Estimated by a model fitted to DFT

When Pb(111) in contact with Mo2N(100) is calculated with ML-r2SCAN+rVV10 (remark: this method has passed no lab check, and failed one on pairs that react), the work of separation is 1.73 J m-2.
When F-43m NbRuSb(110) covered by C2/m CuAl(11-2) is calculated with ML-r2SCAN+rVV10 (remark: this method failed a lab check: work of separation), the work of separation is 2.81 J m-2.
When I-42d AgGaSe2(101) on Pna21 ZnCl2(010) is calculated with ML-r2SCAN+rVV10, the work of separation is 0.53 J m-2.
When R-3m Bi3Se4(0001) covered by Pm-3m Sc3InN(100) is calculated with ML-r2SCAN+rVV10, the work of separation is 2.68 J m-2.
We ran ML-r2SCAN+rVV10 on Ni(001) in contact with TiAl-terminated Ti3AlN(111) (remark: this method has passed no lab check, and failed one on pairs that react) and found that its work of separation is 5.14 J m-2.
We ran ML-r2SCAN+rVV10 on R-3 ZnTiO3(10-14) covered by Imma BaAg2(011) (remark: this method failed a lab check: work of separation) and found that its work of separation is 0.95 J m-2.
When P63/mmc Co(10-10) on Fm-3m CaTe(100) is calculated with ML-r2SCAN+rVV10 (remark: this method failed a lab check: work of separation), the work of separation is 1.17 J m-2.
We ran ML-r2SCAN+rVV10 on Pm-3m YbHg(110) on P63/mmc Ti(10-11) and found that its work of separation is 2.59 J m-2.
When Pmn21 TaIrTe4(001) on Cmcm TiSi2(010) is calculated with ML-r2SCAN+rVV10, the work of separation is 1.18 J m-2.
We ran ML-r2SCAN+rVV10 on Au(001) in contact with BaO-terminated BaTiO3(001) (remark: this method failed a lab check: a work of adhesion's change between two substrates) and found that its work of separation is 0.76 J m-2.
When Ag(001) in contact with LaOBr(001) is calculated with ML-r2SCAN+rVV10 (remark: this method failed a lab check: a work of adhesion's change between two substrates), the work of separation is 0.43 J m-2.
We ran ML-r2SCAN+rVV10 on C2/m In2Si2O7(010) covered by I4_1/amd ScVO4(101) and found that its work of separation is 1.4 J m-2.